Machine-learning estimates, not calculations

Within estimated r2SCAN+rVV10, the BaNb₇O₉(001) [P4/mmm]/BaAg₅(0001) [P6/mmm] interface is found to have a work of separation of 1.17 J m-2.
Within estimated r2SCAN+rVV10, Cmcm ZrSi2(001) on Pm-3m Cu3Au(100) is found to have a work of separation of 3.14 J m-2.
the Hf₃Si₂(110) [P4/mbm]/Ru₇B₃(10-10) [P6₃mc] interface was studied in estimated r2SCAN+rVV10, where its work of separation equals 5.69 J m-2.
the Nb₂C(100) [Pnma]/Re(0001) [P6₃/mmc] interface was studied in estimated r2SCAN+rVV10, where its work of separation equals 3.88 J m-2.